# Predictions of a model fitted to DFT for known or invented materials (not calculations)

Calculations on NiInSn (F-43m) with ML-r²SCAN yield an interband ε2 (1.25 eV) of 7.
With ML-r²SCAN, we obtain for Sn3Au8Ca (P3m1, #156) an interband ε2 (1.25 eV) of 49.